At the ML-hybrid DFT (HSE06) level, Ba₃SrPa₂O₉ in C2, #5 shows an estimated band-gap energy of 5.25 eV.
According to ML-r2SCAN+rVV10, W(100)/1L-antimonene has a work of adhesion W_adh for rigid separation of 4.59 J m⁻².